All values below are estimates from a machine-learned model of what the named method would give, not calculations or measurements. Some random noise has been added.

For the binding energy (positive if they attract) (between neutral defects) of vanadium on Be's site next to interstitial Co in wurtzite BeO (P63mc), ML-estimated DFT-HSE06 yields 1.5 eV.
The binding energy of the complex (energy released on pairing) for neutral defects that ML-estimated DFT-HSE06 assigns to a complex of B replacing Sr and Zr in an interstitial position (B_Sr–Zrᵢ) in tetragonal strontium titanate (I4/mcm) is 3.7 eV.
Modelling the nearest-neighbour configuration of one As atom in place of a host S atom and an added Na atom on top of the layer in 1L MoS2 with ML-estimated DFT-HSE06, one finds that the pair binding energy (energy of the isolated neutral defects minus that of the neutral pair) is 2.1 eV.
This section concerns a phosphorus–oxygen defect pair (P_Cd–O_i) in CdTe, whose association energy (positive means attraction) for neutral pair from neutral constituents in ML-estimated DFT-HSE06 is 3.16 eV.
Density functional theory with ML-estimated DFT-HSE06 puts the binding energy (positive if they attract) (between neutral defects) for a vacancy of Sr next to W on Sr's site in tetragonal SrTiO3 (I4/mcm) at 3.7 eV.
